Estimates, from a fitted model

compound | ML-estimated lattice constant a [nm]
GeTe1.68Se0.32 (P63/mmc): 0.4893
TmNi6AlGe5 (P6/mmm): 0.6135
Y$_2$TiSnS$_7$ (Fd$\bar{3}$m): 1.076
HgBr$_{0.75}$Cl$_{0.25}$ (I4/mmm): 0.5112
CeAl5 (P6322): 0.5874
TbSbO$_4$ (Fm$\bar{3}$m): 0.703
ZrCo$_2$As (Fm$\bar{3}$m): 0.6259
Ba$_5$Sb$_2$I$_2$O$_9$ (P6$_3$/mmc): 0.634
Rb$_2$TeBr$_{0.63}$Cl$_{5.37}$ (Fm$\bar{3}$m): 1.053
CeCu1.11Sb0.08As1.92 (#129): 0.4352
BaBS2 (I-42d): 0.873
AgAlH$_8$N$_2$F$_6$ (Fm$\bar{3}$m): 0.754
PtRh$_3$ (Pm$\bar{3}$m): 0.3750
Ni$_{0.99}$Co$_{0.01}$Ge (P2$_1$3): 0.4795
Ir3P (P63cm): 0.6063
Sr$_3$Co$_2$O$_8$ (R$\bar{3}$m): 0.4779